Machine-learning estimates, not calculations

When Ti2GaN (0001)/Sr2B2O5 (101) is calculated with surrogate r2SCAN+rVV10 (remark: this method failed a lab check: work of separation), the ideal work of separation (W_sep) is 0.63 J/m2.
When Cmcm FeAl6(001) on Cmc21 BaZnF4(010) is calculated with surrogate r2SCAN+rVV10 (remark: this method failed a lab check: work of separation), the ideal work of separation (W_sep) is 0.6 J/m2.
When ZrB12 (100)/Nb3Au (100) is calculated with surrogate r2SCAN+rVV10, the ideal work of separation (W_sep) is 5.46 J/m2.
We ran surrogate r2SCAN+rVV10 on Zr2Si (001)/V3Si (100) and found that its ideal work of separation (W_sep) is 4.29 J/m2.
We ran surrogate r2SCAN+rVV10 on Fm-3m Au(111) on P42/mmc PtS(101) (remark: this method failed a lab check: work of separation) and found that its ideal work of separation (W_sep) is 1.49 J/m2.
When Pnma SrGd2O4(001) on P-3m1 CaZn2P2(0001) is calculated with surrogate r2SCAN+rVV10, the ideal work of separation (W_sep) is 0.74 J/m2.
When Ti3AlC (100)/cubic TaN (100) is calculated with surrogate r2SCAN+rVV10, the ideal work of separation (W_sep) is 3.22 J/m2.
When Zn (10-10)/BaTe3 (101) is calculated with surrogate r2SCAN+rVV10 (remark: this method failed a lab check: work of separation), the ideal work of separation (W_sep) is 0.65 J/m2.
We ran surrogate r2SCAN+rVV10 on R-3m PtCoO2(11-20) on I4/mcm Ta2B(101) and found that its ideal work of separation (W_sep) is 4.39 J/m2.
When YTaO4 (010) covered by Tl (0001) is calculated with surrogate r2SCAN+rVV10 (remark: this method failed a lab check: a work of adhesion's change between two substrates), the separation work is 0.48 J/m2.
When YB2 (10-11)/YCu5 (0001) is calculated with surrogate r2SCAN+rVV10, the ideal work of separation (W_sep) is 2.7 J/m2.
We ran surrogate r2SCAN+rVV10 on MgSiAs2 (100)/CaH2 (001) and found that its ideal work of separation (W_sep) is 1.51 J/m2.